Predictions of a model fitted to DFT for materials that may not exist (not first-principles results)

Hf2AuS in Cm by ML-DFT-r2SCAN → ratio of absorption cross-section to particle volume for a small sphere suspended in water at wavelengths of 400 to 700 nm 16.6 μm²/μm³
La-Rh-In-Al compound LaRh2InAl in P4/nmm by ML-DFT-r2SCAN → ratio of absorption cross-section to particle volume for a small sphere suspended in water at wavelengths of 400 to 700 nm 16.9 μm²/μm³
Zr-Ru-Pd-Ga compound Zr3RuPd2Ga3 in Fmmm by ML-DFT-r2SCAN → ratio of absorption cross-section to particle volume for a small sphere suspended in water at wavelengths of 400 to 700 nm 12.1 μm²/μm³
Ca-Y-Fe compound CaYFe2 in P4/mmm by ML-DFT-r2SCAN → ratio of absorption cross-section to particle volume for a small sphere suspended in water at wavelengths of 400 to 700 nm 22.2 μm²/μm³
Ru5Pt4 in I4/mmm by ML-DFT-r2SCAN → ratio of absorption cross-section to particle volume for a small sphere suspended in water at wavelengths of 400 to 700 nm 6.66 μm²/μm³
Y-Sc-Pt compound YSc3Pt4 in R-3m by ML-DFT-r2SCAN → ratio of absorption cross-section to particle volume for a small sphere suspended in water at wavelengths of 400 to 700 nm 30.2 μm²/μm³
Sn4Sb3Se in Cmmm by ML-r2SCAN+rVV10 → ratio of absorption cross-section to particle volume for a small sphere suspended in water at wavelengths of 400 to 700 nm 7.34 μm²/μm³
Nb-V-Mg compound NbVMg2 in I4/mmm by ML-DFT-r2SCAN → ratio of absorption cross-section to particle volume for a small sphere suspended in water at wavelengths of 400 to 700 nm 12.5 μm²/μm³
C4SnRhN2 in Cm by ML-DFT-r2SCAN → ratio of absorption cross-section to particle volume for a small sphere suspended in water at wavelengths of 400 to 700 nm 11.7 μm²/μm³
yttrium indium germanide (Y2In6Ge3) in P-62m by ML-DFT-r2SCAN → ratio of absorption cross-section to particle volume for a small sphere suspended in water at wavelengths of 400 to 700 nm 9.6 μm²/μm³
U3YAl8 in R3m by ML-DFT-r2SCAN → ratio of absorption cross-section to particle volume for a small sphere suspended in water at wavelengths of 400 to 700 nm 12.0 μm²/μm³
La6PtTe5 in C2/m by ML-r2SCAN+rVV10 → ratio of absorption cross-section to particle volume for a small sphere suspended in water at wavelengths of 400 to 700 nm 10.7 μm²/μm³
LaMg7Al8FePt7 in P-62m by ML-DFT-r2SCAN → ratio of absorption cross-section to particle volume for a small sphere suspended in water at wavelengths of 400 to 700 nm 19.5 μm²/μm³
silver cobalt fluoride (Ag3CoF7) in R-3m by ML-r2SCAN+U → ratio of absorption cross-section to particle volume for a small sphere suspended in water at wavelengths of 400 to 700 nm 3.18 μm²/μm³
Cu-In compound Cu5In6 in Immm by ML-DFT-r2SCAN → ratio of absorption cross-section to particle volume for a small sphere suspended in water at wavelengths of 400 to 700 nm 8.38 μm²/μm³
TePt2Au in P4/mmm by ML-DFT-r2SCAN → ratio of absorption cross-section to particle volume for a small sphere suspended in water at wavelengths of 400 to 700 nm 12.5 μm²/μm³